Predictions of a model fitted to DFT for known or invented materials

At the ML-r2SCAN level, orthorhombic Sc4Si2O (Fmmm, #69) shows a −ε′/ε″ (633 nm) of 0.00.
According to ML-r2SCAN, La3Pd7B2 (R-3m) has a −ε′/ε″ (633 nm) of 0.04.
According to ML-r2SCAN, tetragonal Sr2Au4SbSi3 (P-4m2, #115) has a −ε′/ε″ (633 nm) of 0.18.
At the ML-r2SCAN level, rhombohedral CuIrPt2 (R3m, #160) shows a −ε′/ε″ (633 nm) of 0.72.
At the ML-r2SCAN level, tetragonal Sr2Au6MgSn (I4/m, #87) shows a −ε′/ε″ (633 nm) of 0.81.
At the ML-r2SCAN level, Ta3NbW2 (P4/mmm) shows a −ε′/ε″ (633 nm) of 0.15.
At the ML-r2SCAN level, hexagonal HfTi4Sn (P6/mmm, #191) shows a −ε′/ε″ (633 nm) of 0.02.
According to ML-r2SCAN, Ag3Na4 (P-421m) has a −ε′/ε″ (633 nm) of 2.94.
According to ML-r2SCAN, trigonal AuZnSb (P3m1, #156) has a −ε′/ε″ (633 nm) of 0.54.
According to ML-r2SCAN, trigonal Ir2Bi (P3, #143) has a −ε′/ε″ (633 nm) of 0.02.
According to ML-r2SCAN, triclinic ScYNi2Mg4 (P-1, #2) has a −ε′/ε″ (633 nm) of 0.27.
At the ML-r2SCAN level, orthorhombic Ba3Mg3Hf8 (Immm, #71) shows a −ε′/ε″ (633 nm) of 0.13.
According to ML-r2SCAN, tetragonal BaAlZn11Ga4Ag3 (P4/mbm, #127) has a −ε′/ε″ (633 nm) of 0.75.
At the ML-r2SCAN level, Zr3MnRu4 (P4/mmm) shows a −ε′/ε″ (633 nm) of 0.00.
At the ML-r2SCAN level, hexagonal LiPd2Ga (P6_3/mmc, #194) shows a −ε′/ε″ (633 nm) of 0.66.
According to ML-r2SCAN, tetragonal TiCd3Fe3BiPd2Pt2 (I4/mmm, #139) has a −ε′/ε″ (633 nm) of 0.19.
At the ML-r2SCAN level, tetragonal Sc14Zn2FeCo3B4 (P4/mmm, #123) shows a −ε′/ε″ (633 nm) of 0.02.
At the ML-r2SCAN level, orthorhombic Cu14ZnAl (Amm2, #38) shows a −ε′/ε″ (633 nm) of 1.88.
At the ML-r2SCAN level, ZrAl3 (I4/mmm) shows a −ε′/ε″ (633 nm) of 0.00.
At the ML-r2SCAN level, SrV4Ga2 (Cmmm) shows a −ε′/ε″ (633 nm) of 0.01.
At the ML-r2SCAN level, rhombohedral Co3Cr2Se2 (R-3m, #166) shows a −ε′/ε″ (633 nm) of 0.02.
According to ML-r2SCAN, cubic BeCaNi4 (F-43m, #216) has a −ε′/ε″ (633 nm) of 0.51.
At the ML-r2SCAN level, monoclinic La3Ag4Zn2 (C2/m, #12) shows a −ε′/ε″ (633 nm) of 1.22.
According to ML-r2SCAN, trigonal Y8Ni3Sn2RuPt (P3m1, #156) has a −ε′/ε″ (633 nm) of 0.05.